Estimated by a model fitted to DFT

Task: estimate the ML-predicted r2SCAN+rVV10 result for a film of Y₂C(101̄4) on BaAgSb(0001) (remark: this method failed a lab check: work of separation).
Answer: work of separation 0.54 J/m²

Q: What does ML-predicted r2SCAN+rVV10 give for a film of CoS₂(100) on Cd(0001)?
A: The work of separation is 0.74 J/m².

Q: What does ML-predicted r2SCAN+rVV10 give for Fm-3m Au(111) on Fm-3m RbI(110) (remark: this method failed a lab check: work of separation)?
A: The work of separation is 0.45 J/m².

Q: What does ML-predicted r2SCAN+rVV10 give for a film of TiSe(101̄0) on K₂PdCl₄(201) (remark: this method failed a lab check: work of separation)?
A: The work of separation is 0.43 J/m².